| crystal | space group | system | functional | remark | result |
|---|---|---|---|---|---|
| Au₃In/AlSb (110) metal-semiconductor junction | - | - | ML-r2SCAN with HSE06 band edges | this method failed a lab check | n-type barrier height 1.1 eV |
| MoSe₂ monolayer in contact with CoSi₂ (110) | - | - | ML-r2SCAN+rVV10 with HSE06 band edges | this method failed a lab check | n-type barrier height 0.7 eV |
| BaScInTe4 | I-4 | - | ML-DFT (r2SCAN) | - | bulk modulus B 20 GPa |
| InAs/In₀.₂₅Al₀.₇₅As₀.₇₅Sb₀.₂₅ heterostructure grown on InP(001) | - | - | ML-HSE06+SOC | this method failed a lab check | barrier height for holes going from InAs to In₀.₂₅Al₀.₇₅As₀.₇₅Sb₀.₂₅ 0.2 eV |
| Ca₂MgS₃ | Pnma | magnesium-on-calcium antisite (Mg_Ca), in the growth limit that most favours this defect | ML-r2SCAN with HSE06 band edges | further charges may be stable | defect formation energy with EF halfway between the VBM and CBM 0.3 eV |
| Pb (001) on an AlF₃ (112̄0) substrate | - | - | ML-r2SCAN+rVV10 with HSE06 band edges | - | n-type barrier height 1.2 eV |
| TbN (100) [Fm3̄m] on a LaAlO₃ (110) [Pm3̄m] substrate | - | - | ML-r2SCAN+rVV10 with HSE06 band edges | 4f levels left out | barrier height for holes going from TbN to LaAlO₃ 3.1 eV |
| amorphous Ge₁₉Si₂₂Se₅₉ (at.%) | - | - | ML-r2SCAN+rVV10 | a learned potential made the glass | elastic modulus 19 GPa |